Mg3NF3 in Pm-3m was studied in ML-r2SCAN+rVV10, where its hole density of states mass equals 5.6 m_e. Ge2OS in P21/m was studied in ML-r2SCAN+rVV10, where its hole density of states mass equals 1.52 m_e. RbMnScSe3 in Cmcm was studied in ML-r2SCAN+rVV10, where its hole density of states mass equals 4.3 m_e. Within ML-r2SCAN+rVV10, Cs4Rb2BrCl2F3 in C2/c is found to have a hole density of states mass of 9.9 m_e. Ag2CdF4 in C2/m was studied in ML-r2SCAN, where its hole density of states mass equals 9.5 m_e. Cs2ZnSn in Cmcm was studied in ML-r2SCAN, where its hole density of states mass equals 1.71 m_e. Bi2MnSnS6 in P21/c was studied in ML-r2SCAN+rVV10, where its hole density of states mass equals 2.62 m_e. TlInCo3O8 in P3m1 was studied in ML-r2SCAN+U, where its hole density of states mass equals 8.4 m_e.